Machine-learning estimates, not calculations

TaRu(110) on top of KDyS₂(0001) was studied in ML-predicted r2SCAN+rVV10 (remark: this method failed a lab check: work of separation), where its ideal work of separation equals 0.4 J/m².
Within ML-predicted r2SCAN+rVV10, Nb₄N₅(100) on top of InP(111)B (remark: this method failed a lab check: work of separation) is found to have an ideal work of separation of 1.92 J/m².
Zn(0001) on top of MoSi₂(110) was studied in ML-predicted r2SCAN+rVV10, where its ideal work of separation equals 2.25 J/m².
Within ML-predicted r2SCAN+rVV10, Pd(001) on LaB6(111) (calcium hexaboride structure) (remark: this method has passed no lab check, and failed one on pairs that react) is found to have an ideal work of separation of 2.87 J/m².
Within ML-predicted r2SCAN+rVV10, AlTi₄N₃(0001) on top of MgSiN₂(010) (remark: this method failed a lab check: work of separation) is found to have an ideal work of separation of 3.02 J/m².
AlGaAs₂(001) [zincblende (100)] on top of PrOBr(001) was studied in ML-predicted r2SCAN+rVV10, where its ideal work of separation equals 0.39 J/m².
Within ML-predicted r2SCAN+rVV10, Nb₂₁S₈(100) on top of TaAs₂(201̄) is found to have an ideal work of separation of 2.69 J/m².
ZrTe(101̄1) on top of NbAs(103) was studied in ML-predicted r2SCAN+rVV10, where its ideal work of separation equals 2.22 J/m².
CaO(001) covered by Rh(111) was studied in ML-predicted r2SCAN+rVV10 (remark: this method failed a lab check: a work of adhesion's change between two substrates), where its ideal work of separation equals 1.17 J/m².
Within ML-predicted r2SCAN+rVV10, YIr₂(111) on top of Sn(101) is found to have an ideal work of separation of 3.11 J/m².
ScNi₂(100) on top of Hf₂S(0001) was studied in ML-predicted r2SCAN+rVV10, where its ideal work of separation equals 3.86 J/m².
BaWO₄(001) on top of LaSF(001) was studied in ML-predicted r2SCAN+rVV10, where its ideal work of separation equals 1.1 J/m².
Within ML-predicted r2SCAN+rVV10, P63/mmc Hf2S(0001) on P213 RhSi(111) is found to have an ideal work of separation of 5.13 J/m².
YB₁₂(110) on top of ScB₁₂(110) was studied in ML-predicted r2SCAN+rVV10, where its ideal work of separation equals 6.33 J/m².
Within ML-predicted r2SCAN+rVV10, LaN(100) on top of Sm₂O₂S(011̄1) is found to have an ideal work of separation of 1.03 J/m².
WP₂(010) on top of LiTl(100) was studied in ML-predicted r2SCAN+rVV10, where its ideal work of separation equals 1.62 J/m².
Within ML-predicted r2SCAN+rVV10, SiO₂(001) (I4̄2d) on top of Ca₃SnO(100) is found to have an ideal work of separation of 2.04 J/m².
P4/mmm TiAlN2(110) [rock salt (100)] on Ima2 Sr2In2O5(100) was studied in ML-predicted r2SCAN+rVV10 (remark: this method failed a lab check: work of separation), where its ideal work of separation equals 2.2 J/m².
P63/mmc Mg(0001) on Pnma ZrPtGe(100) was studied in ML-predicted r2SCAN+rVV10, where its ideal work of separation equals 2.16 J/m².
Within ML-predicted r2SCAN+rVV10, Pnma YScO3(001) on Pnma LaRhO3(001) is found to have an ideal work of separation of 3.58 J/m².
SiS₂(010) on top of CaTiO₃(010) was studied in ML-predicted r2SCAN+rVV10, where its ideal work of separation equals 0.39 J/m².
Within ML-predicted r2SCAN+rVV10, P4/mmm CuAu(001) on I4/mmm Ca4As2O(101) (remark: this method failed a lab check: work of separation) is found to have an ideal work of separation of 1.97 J/m².
Within ML-predicted r2SCAN+rVV10, Pm-3n V3Ge(100) on P21/m Nb2Se3(10-1) is found to have an ideal work of separation of 1.97 J/m².
Within ML-predicted r2SCAN+rVV10, Ni₃N(112̄1) on top of hexagonal MoTe₂(0001) (remark: this method failed a lab check: work of separation) is found to have an ideal work of separation of 1.17 J/m².